ML-r2SCAN gives Ag2CdSiSe4 (Imm2) a magnitude of the hydrostatic piezoelectric coefficient dh of 0.43 pC/N.
ML-r2SCAN predicts that Sn3(PO4)H3 (R3) has a magnitude of the hydrostatic piezoelectric coefficient dh of 20.59 pC/N.
ML-r2SCAN+U and HSE06 gives CaLa3Mo4O14 (C2) a magnitude of the hydrostatic piezoelectric coefficient dh of 0.46 pC/N.
ML-r2SCAN predicts that Ti3Pt4Bi2Sb2 (I-42m) has a magnitude of the hydrostatic piezoelectric coefficient dh of 0.02 pC/N.
ML-r2SCAN gives ScAsO3 (R3m) a magnitude of the hydrostatic piezoelectric coefficient dh of 3.91 pC/N.
ML-r2SCAN+rVV10 and r2SCAN gives SrCdPoS (P3m1) a magnitude of the hydrostatic piezoelectric coefficient dh of 3.30 pC/N.
ML-r2SCAN predicts that Ba5(BO3)3Br (C2221) has a magnitude of the hydrostatic piezoelectric coefficient dh of 0.00 pC/N.
ML-r2SCAN+rVV10 and r2SCAN gives ZnTe8O14 (P21) a magnitude of the hydrostatic piezoelectric coefficient dh of 4.54 pC/N.
ML-r2SCAN+U and HSE06 predicts that FeGe2RuO8 (P1) has a magnitude of the hydrostatic piezoelectric coefficient dh of 1.32 pC/N.
ML-r2SCAN+rVV10 and r2SCAN predicts that TeS2 (tellurium disulfide) (P21) has a magnitude of the hydrostatic piezoelectric coefficient dh of 36.21 pC/N.
ML-r2SCAN predicts that SrPdWO6 (P312) has a magnitude of the hydrostatic piezoelectric coefficient dh of 0.01 pC/N.
ML-r2SCAN+rVV10 and r2SCAN gives CdPoTeO6 (P-421m) a magnitude of the hydrostatic piezoelectric coefficient dh of 0.15 pC/N.
ML-r2SCAN+U and HSE06 predicts that BeCrP2O7 (P3) has a magnitude of the hydrostatic piezoelectric coefficient dh of 1.51 pC/N.
ML-r2SCAN+rVV10 and r2SCAN predicts that LiMg2InTe4 (I-42m) has a magnitude of the hydrostatic piezoelectric coefficient dh of 0.00 pC/N.
ML-r2SCAN+U and HSE06 gives AlVP4WO17 (Cm) a magnitude of the hydrostatic piezoelectric coefficient dh of 1.73 pC/N.
ML-r2SCAN+U and PBEsol+U predicts that Fe3MnSe4 (P-43m) has a magnitude of the hydrostatic piezoelectric coefficient dh of 0.15 pC/N.
ML-r2SCAN+rVV10 and HSE06 predicts that MgMnGa4Te8 (P-421m) has a magnitude of the hydrostatic piezoelectric coefficient dh of 0.00 pC/N.
ML-r2SCAN predicts that Y6Al2GeS14 (P3) has a magnitude of the hydrostatic piezoelectric coefficient dh of 14.53 pC/N.
ML-r2SCAN predicts that BaTa2N4 (Cc) has a magnitude of the hydrostatic piezoelectric coefficient dh of 25.44 pC/N.
ML-r2SCAN predicts that Rb2LiAsO4 (Cmc21) has a magnitude of the hydrostatic piezoelectric coefficient dh of 0.48 pC/N.
ML-r2SCAN+rVV10 and r2SCAN predicts that Ba5OTe4 (I4) has a magnitude of the hydrostatic piezoelectric coefficient dh of 4.61 pC/N.
ML-r2SCAN gives Sr2HfZrN4 (P4mm) a magnitude of the hydrostatic piezoelectric coefficient dh of 0.70 pC/N.
ML-r2SCAN+rVV10 and r2SCAN predicts that Fe3H4KCl7O (P21) has a magnitude of the hydrostatic piezoelectric coefficient dh of 1.98 pC/N.
ML-r2SCAN predicts that Dy2Cd2SnO7 (P-421m) has a magnitude of the hydrostatic piezoelectric coefficient dh of 0.04 pC/N.
ML-r2SCAN predicts that Sr3Al2O6 (tristrontium aluminate) (R32) has a magnitude of the hydrostatic piezoelectric coefficient dh of 0.19 pC/N.
ML-r2SCAN+rVV10 and r2SCAN predicts that Ca4SbAsO (P-42m) has a magnitude of the hydrostatic piezoelectric coefficient dh of 2.40 pC/N.
ML-r2SCAN+rVV10 and r2SCAN gives ordered Mg0.4Cd0.6Se (I-4m2) a magnitude of the hydrostatic piezoelectric coefficient dh of 0.00 pC/N.
ML-r2SCAN+rVV10 and r2SCAN gives ZnGaAsS (R3m) a magnitude of the hydrostatic piezoelectric coefficient dh of 0.61 pC/N.
ML-r2SCAN+U and HSE06 gives CeLuBO5 (P31) a magnitude of the hydrostatic piezoelectric coefficient dh of 2.76 pC/N.
ML-r2SCAN+rVV10 and r2SCAN gives MgHgCd2S4 (I-42m) a magnitude of the hydrostatic piezoelectric coefficient dh of 0.00 pC/N.
ML-r2SCAN gives SrGa2Ta2O9 (Cmc21) a magnitude of the hydrostatic piezoelectric coefficient dh of 2.37 pC/N.
ML-r2SCAN gives Na2AgPdF7 (Pm) a magnitude of the hydrostatic piezoelectric coefficient dh of 2.34 pC/N.